Note: every value here is a machine-learned estimate of the named method's result; none was calculated or measured. Some random noise has been added.

The ML-estimated r2SCAN result for the relaxed adhesion energy (work per area to split the interface, minimized over which surface keeps the impurity) of a film of Al(001) on C40-type TaSi2(11-21) with O at 1.7 atoms per nm² at the interface (remark: not checked against measurements) is about 1.8 J/m².
Note that the ML-estimated r2SCAN relaxed separation energy per unit area for the Rh(001)/zircon-type ScPO4(100) junction incorporating 0.44 ML of H (remark: not checked against measurements) is about 0.4 J/m².
Property: binding energy (cost of moving the two defects far apart, all species neutral); system: Co occupying one Si site directly beside W on the Si sublattice in Si; ML-estimated HSE06 value: 1.5 eV.
If you need the defect-pair binding energy (all species neutral, positive for attraction) for a single Ta interstitial and a substitutional In atom side by side in Ge, ML-estimated HSE06 gives about 1.4 eV.
With ML-estimated r2SCAN, the interface segregation energy for interstitial Na at the interface between Hf5Ge3 and Si(001) (remark: an idealized interface) is about -0.9 eV.
ML-estimated r2SCAN+rVV10 puts the film-substrate work of separation (including relaxation, with the impurity remaining on the surface where it is more stable) for the Ag(111)/YF3(001) (β-YF3 structure) boundary decorated with 0.83 ML of Cl (remark: this method failed a lab check: a work of adhesion's change between two substrates) at 0.49 J/m2.
Note on interstitial Hf and a single P atom replacing Se in adjacent positions in the ZnSe lattice: binding energy (cost of moving the two defects far apart, all species neutral) with ML-estimated HSE06 is 3.1 eV.
If ML-estimated r2SCAN is used for Al(001) on rock salt-type VN(001) with a sheet density of 1.3e15 F atoms per cm² between them (remark: not checked against measurements), the resulting impurity-modified work of separation is 0.2 J/m².
Density functional theory with ML-estimated r2SCAN+rVV10 puts the relaxed work of adhesion for C49-type TiSi2(010) coated with Al(111), with S at 9.6 atoms per nm² at the boundary (remark: this method has passed no lab check, and failed one on pairs that react) at 0.9 J/m².
ML-estimated HSE06 | monolayer MoTe2 with a single Bi atom replacing Mo sitting right next to the O_Mo substitutional defect | pair binding energy (energy of the isolated neutral defects minus that of the neutral pair) | 0.7 eV
Estimated trapping energy (energy released when the neutral cluster binds one more neutral interstitial) for the defect in Si made by adding Li at an interstitial site to a vacancy with one As on neighbouring lattice sites (ML-estimated HSE06): 1.8 eV.
Question: For the nearest-neighbour pair of the F-on-C substitution and one Mn atom in place of a host Si atom in 3C-SiC (remark: all defects neutral), what is the defect-defect binding energy in ML-estimated HSE06? Answer: 1.9 eV.
